Source of all values: a machine-learned model estimating the named method's output, not calculations or measurements. Some random noise has been added.

With estimated r2SCAN, the dopant segregation energy for the AuCu3 (relaxed from COD 9013496)/SiGe(001) interface with Ga substituting for Si (remark: an idealized interface) is -0.2 eV.
With estimated r2SCAN, the work of adhesion (energy per area to part the interface into relaxed surfaces, leaving the impurity where the energy is lower) for Ti(0001) on paratellurite-type TeO2(101) with Mg at a dose of 7.0e14 cm^-2 between them (remark: not checked against measurements) is 5.4 J/m².
In estimated r2SCAN, the relaxed separation energy per unit area associated with CuAu(101) bonded to TaN(110) (rock salt structure) with an amount of F equivalent to 0.33 ML in between (remark: not checked against measurements) is 0.0 J/m².
In the case of a defect pair in zinc-blende GaP with Li on the Ga sublattice next to a single F interstitial, the defect-pair binding energy (all species neutral, positive for attraction) from estimated HSE06 is 1.64 eV.
The estimated HSE06 functional places the pair stabilization energy (energy saved by combining two neutral defects into a neutral complex) for the P-on-O substitution and the Cl_i defect on neighbouring sites in hexagonal La2O3 at 0.4 eV.
The entry for Ni(111) bonded to Hf-ended orthorhombic perovskite-type SrHfO3(010) with Cl at 0.50 monolayer coverage in between (remark: not checked against measurements) records the estimated r2SCAN interfacial work of separation (both surfaces relaxed, impurity retained by the one that binds it more strongly) as 0.21 J/m².
Modelling the Ti-on-N substitution and Mn at a site normally held by N on neighbouring sites in orthorhombic Si2N2O with estimated HSE06, one finds that the defect binding energy (pair and separate parts all uncharged, positive means bound) is 1.0 eV.
At the estimated HSE06 level, the defect binding energy (pair and separate parts all uncharged, positive means bound) for the 1NN complex of the In-on-Si substitution with an interstitial Zr atom in β-Si3N4 is about 5.5 eV.
At the estimated r2SCAN level, the best-site segregation energy for Te at a site normally held by Si placed at the TiGa3-on-Si(001) interface (remark: an idealized interface) is -1.7 eV.
Modelling the Ru interstitial directly beside Pd at an interstitial site in Si with estimated HSE06, one finds that the complex binding energy (sum of the two neutral formation energies minus that of the neutral pair) is 1.08 eV.
The short answer is that the estimated r2SCAN interfacial segregation energy for Zn on the Si sublattice at the boundary between SiGe(110) and a film of Pd2Si (remark: an idealized interface) is -1.6 eV.
Q: What is the estimated r2SCAN segregation energy per dopant atom for Be occupying one Si site at the interface of Si(001) with an overlayer of amorphous AlO1.29N0.14 (remark: an idealized interface; a learned potential made the glass)? A: -1.00 eV.
With estimated r2SCAN, the work of separation (relaxed, with the impurity staying on whichever surface gives the lower energy) for the Sb(0001)/NaCl(001) (rock salt structure) junction incorporating an amount of Cl equivalent to 0.86 ML (remark: not checked against measurements) is 0.17 J/m2.
The association energy (energy released on pairing, with all species neutral) that estimated HSE06 assigns to the Cl interstitial directly beside N at an interstitial site in litharge-type SnO is 1.4 eV.
Estimated pair stabilization energy (energy saved by combining two neutral defects into a neutral complex) for the Pt-on-Ge substitution and a single Ag atom replacing Si on neighbouring sites in SiGe, ordered as zinc blende (the real alloy is random) (estimated HSE06): 0.4 eV.
The value we adopt for the estimated HSE06 pair binding energy (neutral charge states, negative if unbound) of Li at an interstitial site and the F_O substitutional defect on neighbouring sites in Al2O3 (C2/m) is -0.1 eV.
Estimated r2SCAN predicts the interfacial segregation energy (energy at the preferred interface site, taking the semiconductor interior as zero) for an interstitial Cr atom in the interfacial region of Zr5Si3/Si(111) (remark: an idealized interface) to be -3.37 eV.
